{"compound": "Er2Hf2SnBTe2", "space_group": "Pmma", "method": "ML-r²SCAN", "mean vibrational frequency [cm^-1]": 162}
{"compound": "HfZr2SnO8", "space_group": "P2", "method": "ML-r²SCAN", "mean vibrational frequency [cm^-1]": 366}
{"compound": "RbLiCrO₄", "space_group": "Pnma", "method": "ML-r²SCAN", "mean vibrational frequency [cm^-1]": 380}
{"compound": "BaPdF₄", "space_group": "I4/mcm", "method": "ML-r²SCAN", "mean vibrational frequency [cm^-1]": 229}
{"compound": "Mg6MoO8", "space_group": "Fm-3m", "method": "ML-r²SCAN", "mean vibrational frequency [cm^-1]": 381}
{"compound": "MgScAlSe₄", "space_group": "P4₁22", "method": "ML-r2SCAN+rVV10", "mean vibrational frequency [cm^-1]": 184}
{"compound": "Cs₂V₁₂Ga₁₁O₁₁", "space_group": "Cmcm", "method": "ML-r2SCAN+U", "mean vibrational frequency [cm^-1]": 274}
{"compound": "KY₂TlSe₂S₂", "space_group": "R3m", "method": "ML-r2SCAN+rVV10", "mean vibrational frequency [cm^-1]": 140}
{"compound": "LaAu₂", "space_group": "Imma", "method": "ML-r²SCAN", "mean vibrational frequency [cm^-1]": 80}
{"compound": "BaCuTe", "space_group": "P6₃/mmc", "method": "ML-r2SCAN+rVV10", "mean vibrational frequency [cm^-1]": 98}
{"compound": "Y₃AuBr₂O₉", "space_group": "P2₁/m", "method": "ML-r²SCAN", "mean vibrational frequency [cm^-1]": 331}
{"compound": "Rb₃AuO", "space_group": "Pm3̄m", "method": "ML-r2SCAN+rVV10", "mean vibrational frequency [cm^-1]": 97}
{"compound": "CuGaTeS", "space_group": "Cc", "method": "ML-r²SCAN", "mean vibrational frequency [cm^-1]": 169}
{"compound": "LiRaBS3", "space_group": "P21/c", "method": "ML-r²SCAN", "mean vibrational frequency [cm^-1]": 275}
{"compound": "Sr₃FeRhO₆", "space_group": "R3̄c", "method": "ML-r2SCAN+U", "mean vibrational frequency [cm^-1]": 299}
{"compound": "Mg₄ZrTi", "space_group": "P3̄1m", "method": "ML-r²SCAN", "mean vibrational frequency [cm^-1]": 184}